ML estimates for known or invented materials (not simulated directly):

At the ML-r²SCAN+rVV10 level, monoclinic PtTe8 in C2/m shows an estimated band gap of 0.00 eV.